Neural-network predictions for real and hypothetical materials (not first-principles results)

[ML-r²SCAN+rVV10] amorphous NiSbSe (atomic ratio Ni:Sb:Se = 12:70:18) (remark: a learned potential made the glass): E_form = 0.00 eV atom⁻¹
[ML-r²SCAN+rVV10] Cr(110) on BeO(10−10) (wurtzite structure) (remark: this method failed a lab check): ideal work of separation (W_sep) = 1.05 J m⁻²
[ML-r²SCAN+rVV10] InSb (110) [F-43m]/Sn (100) [I4₁/amd] (remark: this method failed a lab check): separation work = 0.76 J m⁻²
[an ML model of a learned potential] amorphous GeSiS (atomic ratio Ge:Si:S = 10:8:82): density = 1.99 g/cm^3
[ML-DFT-r2SCAN] amorphous Al₂O₃ with a crystalline AlTa overlayer, interfacial oxygen 4.5 nm⁻² (remark: a learned potential made the glass): unrelaxed work of separation = 2.19 J m⁻²
[ML-DFT-r2SCAN] PdSc on amorphous HfO2 (remark: a learned potential made the glass; this method failed a lab check): WF_eff = 3.47 eV
[ML-r²SCAN+U] Mn₂Ge₂O₅(SeO₃) (space group Cm), neutral vacant O site, O-rich conditions: formation enthalpy = 2.18 eV
[ML-DFT-r2SCAN] Cs2CdTiW4O16 (space group P-1): formation energy = -2.42 eV atom⁻¹